Approximate values: calculated results with some random noise added.

The approximate HSE06 number for the solute energy within In<sub>0.25</sub>Ga<sub>0.75</sub>N referenced to that within GaN of H as an interstitial at the interface of In0.25Ga0.75N on GaN(0001) (2.85×10¹⁴ per cm²) is -0.38 eV.
Density functional theory with approximate HSE06 puts the energy barrier for migration along [1 -1 0] for La migration by the interstitial mechanism in ZrO2 (P21/c, monoclinic, charge +3) at 2.52 eV.
Density functional theory with approximate HSE06 puts the E<sub>b</sub> ((Mg<sub>Ti</sub>-Y<sub>Ti</sub>)<sup>3-</sup> formed from Mg<sub>Ti</sub><sup>2-</sup> + Y<sub>Ti</sub><sup>1-</sup>, isolated defects minus complex) for a complex of a magnesium-on-titanium substitution and an yttrium-on-titanium substitution in anatase (titanium(IV) oxide) at about 0.20 eV.
Note on In substituting for Si in atomic plane 3 of the interface between amorphous Ti<sub>0.50</sub>(Si,Ge)0.50 and Si<sub>0.5</sub>Ge<sub>0.5</sub> (site 1, coordinated by 3 Ge and 1 Si, sample 4): segregation energy relative to the bulk with approximate r²SCAN (VASP, relaxed, force limit: 0.01, spin orbit: False) is about -0.32 eV.
With approximate r2SCAN, the mean segregation energy ΔE<sub>seg</sub> per point defect for a (11-21) grain boundary in Ru with O in hole 2 is -1.12 eV.
Within approximate HSE06, the E<sub>b</sub> ((Zn<sub>Cu</sub>-V<sub>O</sub>)<sup>1+</sup> formed from Zn<sub>Cu</sub><sup>1+</sup> + V<sub>O</sub><sup>0</sup>, isolated defects minus complex) for a complex of a zinc-on-copper substitution and the oxygen vacancy in cuprite red copper oxide comes to 0.04 eV.
Density functional theory with approximate HSE06 puts the E<sub>b</sub> (Fermi level at the host's own trapped hole's level, isolated defects minus complex) for a complex of fluorine at an interstitial site and hydrogen at an interstitial site in m-zirconium(IV) oxide (remark: F_i–H_i can rearrange into a lower defect; F_i(+1) can rearrange into a lower defect; F_i can rearrange into a lower defect) at about 0.12 eV.
Result for Sb for Si in plane 5 (site 8, with 4 Si as neighbours) at a contact of amorphous Ti0.50Si0.50 on Si, wide sample 1, approximate r²SCAN (Ansatz, on VASP's structure, spin orbit: False) level, segregation energy relative to the bulk: about -0.2 eV.
Applied to interstitial sodium at the interface of Si<sub>0.5</sub>Ge<sub>0.5</sub> grown on (110)-oriented silicon (0.6 × 10¹⁴ atoms per square centimeter) (remark: the alloy is an ordered stand-in), approximate r2SCAN gives the E<sub>seg</sub> (relative to bulk Si<sub>0.5</sub>Ge<sub>0.5</sub>) as -0.01 eV.
